| Crystal | Functional | Remark | Barrier height for holes going from the first layer to the second layer [eV] |
|---|---|---|---|
| Si₀.₆₂₅Ge₀.₂₅Sn₀.₁₂₅/GaAs₀.₆₈₇₅Sb₀.₃₁₂₅ interface on GaAs(001) | ML-HSE06 + spin-orbit coupling | this method failed a lab check | -0.20 |
| Zn0.4375Mg0.5625Se0.4375Te0.5625/AlAs0.1875Sb0.8125 on In0.1875Al0.8125Sb(001) | ML-HSE06 + spin-orbit coupling | this method failed a lab check | -0.99 |
| InAs/Zn₀.₃₁₂₅Cd₀.₆₈₇₅Se interface on In₀.₆₂₅Al₀.₃₇₅As(001) | ML-HSE06 + spin-orbit coupling | this method failed a lab check | 0.90 |
| Hg₀.₅Cd₀.₅S/AlAs interface on InP(110) | ML-HSE06 + spin-orbit coupling | this method failed a lab check | -0.63 |
| InAs/GaAs₀.₇₅Sb₀.₂₅ interface on In₀.₁₂₅Ga₀.₈₇₅As(001) | ML-HSE06 + spin-orbit coupling | this method failed a lab check | -0.01 |
| AlP0.4375Sb0.5625/GaAs0.9375P0.0625 on In0.375Al0.625As(001) | ML-HSE06 + spin-orbit coupling | this method failed a lab check | -0.14 |
| In₀.₁₈₇₅Al₀.₁₂₅Ga₀.₆₈₇₅As/GaP interface on In₀.₂₅Ga₀.₇₅As(001) | ML-HSE06 + spin-orbit coupling | this method failed a lab check | 0.10 |
| AlAs0.5Sb0.5/MgS on In0.875Al0.125As(001) | ML-HSE06 + spin-orbit coupling | this method failed a lab check | 2.29 |
| In₀.₃₇₅Al₀.₁₈₇₅Ga₀.₄₃₇₅As/In₀.₁₂₅Al₀.₅Ga₀.₃₇₅As₀.₂₅Sb₀.₇₅ interface on InP(001) | ML-HSE06 + spin-orbit coupling | this method failed a lab check | -0.55 |
| Al₀.₁₂₅Ga₀.₈₇₅As/In₀.₈₁₂₅Al₀.₁₈₇₅As₀.₁₂₅P₀.₈₇₅ interface on Ge₀.₈₇₅Sn₀.₁₂₅(110) | ML-HSE06 + spin-orbit coupling | this method failed a lab check | 0.40 |
| InAs₀.₉₃₇₅Sb₀.₀₆₂₅/AlAs₀.₁₂₅Sb₀.₈₇₅ interface on AlSb(001) | ML-HSE06 + spin-orbit coupling | this method failed a lab check | -0.04 |
| In0.25Ga0.75As0.1875Sb0.8125/In0.375Al0.375Ga0.25As0.5Sb0.5 on In0.215Ga0.785As(001) | ML-HSE06 + spin-orbit coupling | this method failed a lab check | 0.47 |